Surrogate-model predictions

surrogate HSE06 predicts that the Co_i defect paired with Si at an interstitial site at nearest-neighbour distance in 3C-SiC in F-43m has an energy lowering upon pairing, Co_i(+1) + Si_i(0) → Co_i–Si_i(+1) of 1.07 eV.

surrogate HSE06 gives the Fe_i-Ga_i complex in wurtzite GaN in P63mc a binding energy (positive if they attract) (Fe_i(+1) + Ga_i(+1) → Fe_i–Ga_i(+2)) of 0.28 eV.

ML-predicted HSE06 predicts that substitutional As on the Al sublattice next to an Y_Al substitution in wurtzite AlN has a binding energy with the Fermi level at the valence band's top of 0.07 eV.

ML-predicted DFT-HSE06 predicts that a substitutional S atom adjacent to interstitial vanadium in diamond cubic Si in No. 227 has an association energy (> 0 is attractive) for (S_Si-vanadium_i)^+1 from S_Si^0 + vanadium_i^+1 of 1.6 eV.

estimated HSE06 predicts that the nearest-neighbour configuration of an extra Be atom between lattice sites and the Sc_Al substitutional defect in rhombohedral LaAlO3 has an energy released by the reaction Sc_Al(0) + Be_i(0) → Sc_Al–Be_i(0) of 0.36 eV.

ML-estimated HSE06 gives the first-neighbour pair formed by the H interstitial and an extra Mn atom between lattice sites in germanium a neutral binding energy of 1.99 eV.

ML-HSE06 predicts that a complex of B at a site normally held by Si and a single Na interstitial at nearest-neighbour separation in β-Si3N4 has a binding energy (positive if they attract) (B_Si(-1) + Na_i(-1) → B_Si–Na_i(-2)) of -0.03 eV.

ML-predicted HSE06 predicts that the 1NN complex of the Zr monovacancy with substitutional Y on the Zr site in monoclinic ZrO2 has an energy released by the reaction Y_Zr(-1) + v_Zr(-2) → Y_Zr–v_Zr(-3) of 0.07 eV.

ML-predicted HSE06 gives the 1NN complex of the Hf_Si substitutional defect with Sr substituting for Si in α-quartz SiO2 in P3221 a Fermi-level-dependent binding energy at the valence band's top of 0.74 eV.

estimated HSE06 gives P on Hf's site next to Si on Hf's site in monoclinic HfO2 a defect-pair binding energy for P_Hf(-3) + Si_Hf(-1) → P_Hf–Si_Hf(-4) of 0.28 eV.

estimated HSE06 predicts that O on N's site next to P on B's site in cubic BN has a binding energy (positive if they attract) (O_N(-1) + P_B(0) → O_N–P_B(-1)) of 3.44 eV.

surrogate HSE06 gives a complex of a selenium atom occupying an oxygen site and a fluorine interstitial in β-Ga2O3 an energy released by the reaction Se_O(+4) + F_i(0) → Se_O–F_i(+4) of 1.49 eV.

ML-estimated HSE06 gives substitutional W on the In site adjacent to the Hf_In substitutional defect in CuAu-I ordered InGaAs2 in P-4m2 (an ordered alloy) a binding energy (positive if they attract) (Hf_In(+1) + W_In(+1) → Hf_In–W_In(+2)) of -0.16 eV.

ML-estimated HSE06 gives the nearest-neighbour pair of the Si-on-In substitution and the Li interstitial in crystalline InGaZnO4, with Ga and Zn ordered in rows a binding energy (Fermi level at the valence band's top) of -0.04 eV.

surrogate HSE06 predicts that a nearest-neighbor pair of substitutional zinc on the carbon sublattice and palladium on the carbon site in C in Fd-3m has a binding energy of the pair in charge state +1 of 5.56 eV.

ML-HSE06 gives a single Li interstitial as a nearest neighbour of substitutional P on the Mg site in rock-salt MgO a fixed-charge binding energy for P_Mg(-2) + Li_i(+1) → P_Mg–Li_i(-1) of 1.83 eV.

ML-predicted HSE06 gives Na on In's site next to Si on In's site in cubic InP in F-43m a binding energy associated with Na_In(-1) + Si_In(+1) → Na_In–Si_In(0) of 0.58 eV.

ML-HSE06 gives the nearest-neighbour pair of the Ta_Ga substitutional defect and the C_Ga substitutional defect in zinc-blende GaP an association energy for C_Ga(+1) + Ta_Ga(+2) → C_Ga–Ta_Ga(+3) of -0.44 eV.

ML-predicted HSE06 gives C at a site normally held by Se immediately neighbouring a single Te atom replacing Se in bulk 2H-WSe2 a binding energy associated with C_Se(-2) + Te_Se(0) → C_Se–Te_Se(-2) of 0.2 eV.

ML-estimated HSE06 gives the 1NN complex of a single Li interstitial with the Cd vacancy in zinc-blende CdTe in F-43m a binding energy with the Fermi level at the valence band's top of 0.26 eV.

ML-HSE06 predicts that the S_O substitutional defect with the C_i defect as its nearest neighbour in quartz-type GeO2 has a binding energy (positive if they attract) (S_O(0) + C_i(0) → S_O–C_i(0)) of 0.82 eV.

ML-estimated HSE06 predicts that a nearest-neighbor pair of Te substituting for O and a N atom occupying an O site in wurtzite ZnO in P63mc has a stabilization energy of the pair in N_O(0) + Te_O(0) → N_O–Te_O(0) of 0.39 eV.

ML-estimated HSE06 predicts that the Mo-on-Al substitution paired with Ge occupying one Al site at nearest-neighbour distance in α-Al2O3 has a binding energy (positive if they attract) (Ge_Al(-1) + Mo_Al(0) → Ge_Al–Mo_Al(-1)) of 0.44 eV.

ML-predicted HSE06 predicts that O at an interstitial site with the O_As substitutional defect as its nearest neighbour in zinc-blende GaAs has a neutral binding energy of 0.8 eV.

ML-HSE06 gives an extra, interstitial iron atom beside scandium replacing a beryllium atom in wurtzite BeO in P63mc a E_B (neutral) of 1.57 eV.